Estimates, from a fitted model

Columns: ML-estimated phonon thermal conductivity [W/(m K)]; ML-estimated enthalpy of formation ΔH_f [eV/atom]; ML-estimated thermal conductivity [W/(m K)]
CoSSb6: 1.55 -0.15 1.6
GaSb0.9As0.1: 13.4 -0.23 12
Cu1 Pb1 S2: 2.03 -0.35 1.3
ScSnZn2: 4.88 -0.47 55
Sm0.9Fe3.76Ni0.24As12: 2.78 -0.36 2.6
Co0.005Bi2Pt0.995: 2.37 -0.27 17
As2 Co1 Ti6: 12.7 -0.72 15
TiCoBi: 9.9 -0.36 14
Na2GeSe1.2S1.8: 0.96 -0.97 1.0
Mo6 S8 Zn1: 4.34 -0.78 2.7
B1 Li1 Se2: 7.7 -0.70 6.5
Os2 P1 Ti1 (Fm-3m): 8.9 -0.58 17
AgIn0.92Al0.08S2: 0.70 -0.56 1.0
Ba1 In2 Pt2: 2.09 -0.71 22
Ca2 P2 Sr1: 3.33 -1.33 4.2
Ca3 Mg3 O2 Si2: 4.19 -1.52 2.3
Cu1 P1 Rh1: 2.82 -0.46 13
Ag1 Cd6 Mg1 O11 Re1: 1.77 -1.48 1.8
Ba1 Sb2 Sr2: 1.62 -1.19 1.9
Cd2 N2 Sr1: 5.5 -0.28 6.8
Ag1 As2 Ca1 Co1: 2.31 -0.55 18
Co1 K1 Sb1 (F-43m): 2.73 -0.24 4.6
CoP0.19As2.81: 13.4 -0.26 10
Ga3 Te1: 2.39 -0.22 18
Li0.01Bi1.9Sb0.1S3: 0.85 -0.31 0.72
As1 Au1 Ti1: 3.69 -0.55 2.2
Ag4 B3 Bi3 O8 S3: 0.84 -1.26 0.72
Ag2 Ca2 K3 P1 Sb2: 0.86 -0.66 0.9
NaAlC: 14.2 -0.12 17
TbAsS: 5.5 -1.72 2.7
LuNi0.87Co0.13Sb: 3.77 -0.88 2.8
ordered Hg0.8Mg0.2Te: 0.69 -0.32 0.9